Approximate values from a learned model for known or invented materials (not first-principles results):

- MgFeGeOs in Imm2: ML-r²SCAN interband part of Im ε(ω) at a photon energy of 1.5 eV 24.5
- ScZrZn17 in R3m: ML-r²SCAN interband part of Im ε(ω) at a photon energy of 1.5 eV 28.0
- LaScIn2 in Fm-3m: ML-r2SCAN+rVV10 interband part of Im ε(ω) at a photon energy of 1.5 eV 32.8
- Nb2Ti3 in P21/m: ML-r²SCAN interband part of Im ε(ω) at a photon energy of 1.5 eV 31.0
- GaRh9Ge2 in P4/mmm: ML-r²SCAN interband part of Im ε(ω) at a photon energy of 1.5 eV 43.0
- IrAg2 in Cmcm: ML-r²SCAN interband part of Im ε(ω) at a photon energy of 1.5 eV 29.2
- SrPd2InGa in P4/nmm: ML-r²SCAN interband part of Im ε(ω) at a photon energy of 1.5 eV 17.5
- Be27Cu12Ni10Pd5 in P4/mmm: ML-r²SCAN interband part of Im ε(ω) at a photon energy of 1.5 eV 11.5